Machine-learning estimates, not calculations

ferroelectric orthorhombic HfO₂, phosphorus–magnesium defect pair (P_Hf–Mg_Hf); estimated HSE06; binding energy (positive if they attract) (Mg_Hf(-2) + P_Hf(-3) → Mg_Hf–P_Hf(-5)): -0.43 eV
sapphire (Al₂O₃), tin–oxygen defect pair (Sn_Al–O_Al); ML-predicted HSE06; binding energy (positive if they attract) (O_Al(0) + Sn_Al(+1) → O_Al–Sn_Al(+1)): 0.69 eV
C [Fd-3m], Ni on C's site next to P on C's site; ML-HSE06 (remark: shallow levels aren't counted); transition level above valence band (+1/0): 1.27 eV
β-Ga2O3 [C2/m], C on O's site next to P on O's site; ML-predicted HSE06; binding energy (positive if they attract) (C_O(+4) + P_O(+3) → C_O–P_O(+7)): -1.95 eV
monoclinic ZrO₂ [P2₁/c], tungsten–tantalum defect pair (W_Zr–Ta_Zr); ML-predicted HSE06; binding energy (positive if they attract) (Ta_Zr(+1) + W_Zr(0) → Ta_Zr–W_Zr(+1)): 0.08 eV
Si, carbon interstitial migration, doubly negative; surrogate HSE06; migration barrier: 0.65 eV
GaN, gallium–hafnium defect pair (Gaᵢ–Hf_Ga); ML-predicted HSE06 (remark: shallow levels aren't counted); transition level above valence band (+4/+2): 1.52 eV
zinc-blende SiGe [F-43m], Bi on Ge's site next to P on Ge's site, an ordered alloy; estimated HSE06; binding energy (positive if they attract) (Bi_Ge(+1) + P_Ge(+1) + 2 e⁻ → Bi_Ge–P_Ge(0)): 0.19 eV
alpha-quartz SiO₂, yttrium–aluminum defect pair (Y_Si–Al_Si); ML-estimated HSE06 (remark: shallow levels aren't counted); transition level above valence band (-1/-2): 3.71 eV
cubic BAs [F4̄3m], lithium–aluminum defect pair (Li_B–Al_B); estimated HSE06; binding energy (positive if they attract) (Al_B(0) + Li_B(-1) → Al_B–Li_B(-1)): 0.1 eV
zinc-blende ZnSe [F-43m], Sn on Zn's site next to Ta on Zn's site; ML-predicted HSE06; binding energy (positive if they attract) (between neutral defects): 0.31 eV
GaP, vanadium in an interstitial position neighboring iodine replacing phosphorus; ML-estimated HSE06 (remark: shallow levels aren't counted); transition level above valence band (+2/+1): 1.74 eV